Estimates, from a fitted model

Each compound, then its ML-estimated C_44 [GPa]
Ti$_{0.28}$Sb$_{0.72}$ is 43.7
RhGa$_{12}$Y$_4$ is 54
terbium ruthenate is 94
TbSb$_3$ is 21.6
molybdenum monocarbide is 246
Al$_{0.26}$Sc$_{0.74}$N [P6$_3$mc] is 135
HgSe$_{0.95}$S$_{0.05}$ is 19.1
indium titanate is 76
HgCd$_3$Cl$_7$ is 9.7
Cu$_{0.79}$Pt$_{0.21}$ is 77
Tb$_{0.4}$Sm$_{0.6}$ is 21.4
dihafnium nitride is 102
Pt$_{0.05}$Ni$_{0.99}$Si$_{1.93}$ [Fm$\bar{3}$m] is 76
SmRb$_3$I$_6$ is 4.39
Co$_2$Zr$_2$O is 85
bismuth phosphide is 24.1
rubidium hexafluorotitanate is 12.6
YbTiCo$_{11}$ [I4/mmm] is 86
TiGe is 75
Nb3.95Ge0.05 is 22.3
Ti$_{0.77}$V$_{0.23}$ is 41.1
W$_2$SnO$_8$ is 29.4
Fe$_4$Ti$_4$Yb$_2$O$_{15}$ is 69
TiNa$_4$HBrN$_2$ is 18.6
Al$_{0.96}$Sc$_{0.04}$N is 117
La$_{1.96}$Sr$_{0.04}$CuO$_4$ is 62
Ca2.99Mg0.01Fe1.98Al0.02Si3O12 is 83
Fe$_{0.44}$Mn$_{0.56}$ is 129
MnGa0.3Al0.7Cu2 is 90
Ti$_2$Sc$_2$O$_7$ is 91
Sn$_{10}$Sr$_{11}$O$_{31}$ is 88
FePSe4 is 10.8